Learned estimates of DFT results for known or invented materials (not simulated directly).

Calculations on Yb(110) on cubic La(111) with ML-r2SCAN+rVV10 (remark: this method failed a lab check) yield a work of separation (WoS) of 1.50 J/m².
With ML-r2SCAN+rVV10, we obtain for Ni3C(10-14) on Ba3Nb2O8(01-12) (remark: this method failed a lab check) a work of separation (WoS) of 1.36 J/m².
Calculations on Ca(110) on GaAs(110) with ML-r2SCAN+rVV10 (remark: this method failed a lab check) yield a work of separation (WoS) of 1.87 J/m².
With ML-r2SCAN+rVV10, we obtain for Fm-3m NiSi2(111) on P-3m1 BaMg2As2(0001) (remark: this method failed a lab check) a work of separation (WoS) of 1.14 J/m².
Calculations on V2AlC(10-10) on La2Si2O7(011) with ML-r2SCAN+rVV10 (remark: this method failed a lab check) yield a work of separation (WoS) of 0.83 J/m².
With ML-r2SCAN+rVV10, we obtain for Ta2N(10-10) on BaSnO3(100) (remark: this method failed a lab check) a work of separation (WoS) of 3.55 J/m².
Calculations on Ir2P(100) on SiC(100) (F-43m) with ML-r2SCAN+rVV10 (remark: this method failed a lab check) yield a work of separation (WoS) of 5.84 J/m².
With ML-r2SCAN+rVV10, we obtain for P-3m1 MgBr2(0001) on I-42d CaGeN2(110) (remark: this method failed a lab check) a work of separation (WoS) of 0.26 J/m².
Calculations on Ta(100) on hexagonal MoS2(0001) with ML-r2SCAN+rVV10 (remark: this method failed a lab check) yield a work of separation (WoS) of 2.09 J/m².
With ML-r2SCAN+rVV10, we obtain for In(110) on Ni(100) (remark: this method failed a lab check) a work of separation (WoS) of 2.98 J/m².
With ML-r2SCAN+rVV10, we obtain for SiS2(100) on Nb2Se(100) (remark: this method failed a lab check) a work of separation (WoS) of 0.47 J/m².
Calculations on Tb(10-10) on Rb2Te(111) with ML-r2SCAN+rVV10 (remark: this method failed a lab check) yield a work of separation (WoS) of 0.48 J/m².
Calculations on TaS2(0001) on Lu2SiO5(10-1) with ML-r2SCAN+rVV10 (remark: this method failed a lab check) yield a work of separation (WoS) of 0.42 J/m².
Calculations on WTe2(001) on PbCl2(100) with ML-r2SCAN+rVV10 (remark: this method failed a lab check) yield a work of separation (WoS) of 0.20 J/m².
Calculations on P4/nmm SnO(001) on Fm-3m TiC(100) with ML-r2SCAN+rVV10 (remark: this method failed a lab check) yield a work of separation (WoS) of 0.69 J/m².
With ML-r2SCAN+rVV10, we obtain for V3S(110) on SiC2N4(100) (remark: this method failed a lab check) a work of separation (WoS) of 1.75 J/m².